Predictions of a model fitted to DFT for known or invented materials (not calculations)

Within ML-r2SCAN, AgInMgTe3 (C2) is found to have a shear modulus μ of 13.6 GPa.
Co6Fe6HfPt7 (R-3m) was studied in ML-r2SCAN, where its predicted energy gap equals 0.00 eV.
Within ML-r2SCAN, Ta2O5 (ditantalum pentoxide) (P212121) is found to have an effective mass of a hole (m*h) of 5.1 mₑ.
BaGa2Ni2 (P21/c) was studied in ML-r2SCAN, where its plasma energy ħω_p equals 2.33 eV.